Values estimated by a neural network (not simulated directly).

Bi2GaSe2BrCl4(101) surface (#2) was studied in ML-r²SCAN+rVV10, where its filled surface-state position with respect to the VB maximum equals 0.269 eV.